Estimates, from a fitted model

# ML-estimated enthalpy of formation ΔH_f [eV/atom]; ML-estimated volume per atom V₀ [Å³ per atom]; ML-estimated Vickers hardness H_V [GPa]; ML-estimated bulk modulus [GPa]; ML-estimated Youngs modulus [GPa]
Co$_{2}$La: -0.10 16.89 3.59 95 72
Ho$_{2}$Sn$_{4}$Te$_{7}$: -0.72 31.6 0.96 41.0 57
RhYb: -0.73 18.66 1.95 117 96
Pt$_{2}$Sc: -1.01 16.64 6.4 200 227
Zn$_{0.2}$Mn$_{2.8}$O$_{4}$: -2.03 10.70 8.9 172 146
IBr$_{3}$: -0.16 35.4 0.67 8.6 13.9
Zr$_{3}$Lu$_{4}$O$_{12}$: -3.87 12.67 12.1 170 236
BRb: 0.12 33.1 1.68 13.5 18.0
LuOF: -4.18 12.65 6.7 147 195
AlPIr$_{3}$S$_{10}$: -0.58 18.69 5.9 79 98
LaCoO$_{5}$As: -2.32 13.01 5.01 100 115
NdKCs$_{2}$Cl$_{6}$: -2.48 35.6 0.61 17.6 22.2
BiBaO$_{2}$ [Pnma, no. 62]: -2.05 20.7 2.78 60 73
Rb2Re3S6: -0.81 23.7 2.42 33.8 45.7
BaCl2O4: -0.98 17.67 1.36 28.0 30.4
Er2Te2O7: -2.47 14.60 4.70 89 103
GaRh3: -0.36 13.86 2.76 224 213
CoTe [P6$_{3}$/mmc, no. 194]: -0.20 17.70 3.50 87 118
RbIBr$_{2}$: -1.12 37.8 0.405 9.5 12.3
Li$_{2}$Ge$_{2}$Se$_{5}$: -0.70 24.0 2.24 25.7 36.0
F6PbRb2: -2.57 17.53 0.84 20.1 24.4
FeGdN$_{2}$: -1.02 13.04 7.2 149 172
SbBrO: -1.13 22.5 1.28 25.0 36.8
MnPd$_{6.72}$Ni$_{0.28}$ [Fm-3m, no. 225]: -0.18 14.74 1.73 172 151
BaH6SeO7: -1.38 11.37 1.16 28.1 31.7
Y$_{4}$Te$_{3}$: -1.36 28.8 2.72 58 76
Nb$_{2}$MnI$_{2}$O$_{11}$: -1.75 13.78 4.91 70 93
Gd1.92V0.08O3: -3.75 15.43 8.1 136 156
Y$_{0.97}$Eu$_{0.03}$B$_{5.9}$ [Pm-3m, no. 221]: -0.46 9.86 24.8 166 195
Co$_{2}$Be [I4/mmm, no. 139]: -0.16 9.69 4.58 185 225
In$_{3}$BrO$_{4}$: -1.77 15.67 3.96 102 106
Nb$_{2}$Sr$_{2}$S$_{7}$: -1.56 22.7 2.30 51 62